According to ML-HSE06, a Li_i center in BiSbS3 [Pnma] (remark: further charges may be stable) has a (0/+1) defect level above the top of the valence band of 1.8 eV. According to ML-r2SCAN with HSE06 band edges, a Ga_i center in AuGaSiO5 [Aem2] (remark: further charges may be stable) has a (0/+1) defect level above the top of the valence band of 2.6 eV. According to ML-r2SCAN+rVV10 with HSE06 band edges, a Cs_Se center in hafnium diselenide (HfSe2) [P-3m1] (remark: further charges may be stable) has a (0/+1) defect level above the top of the valence band of 1.0 eV. According to ML-r2SCAN with HSE06 band edges, a S_N center in C8H10N4Se2 [C2/c] (remark: further charges may be stable) has a (0/+1) defect level above the top of the valence band of 1.6 eV. According to ML-HSE06, F on O's site in YZnAsO [P4/nmm] (remark: further charges may be stable) has a (0/+1) defect level above the top of the valence band of 1.7 eV. At the ML-HSE06 level, a V_C center in AsH22AuC15 [P212121] (remark: further charges may be stable) shows a (0/+1) defect level above the top of the valence band of 0.3 eV. At the ML-HSE06 level, a C_As center in MgAs4 [P41212] (remark: further charges may be stable) shows a (0/+1) defect level above the top of the valence band of 0.4 eV. At the ML-HSE06 level, a Ti_Mg center in MgCd4S5 [I-4] (remark: further charges may be stable) shows a (0/+1) defect level above the top of the valence band of 2.2 eV. At the ML-r2SCAN with HSE06 band edges level, a F_O center in BaZn2(AsO4)2 [P21/c] (remark: further charges may be stable) shows a (0/+1) defect level above the top of the valence band of 3.2 eV. According to ML-HSE06, an O_N center in AlTa3N6 [Cm] (remark: further charges may be stable) has a (0/+1) defect level above the top of the valence band of 2.3 eV. At the ML-HSE06 level, a V_S center in Be4SeS3 [Pmn21] (remark: further charges may be stable) shows a (0/+1) defect level above the top of the valence band of 2.3 eV.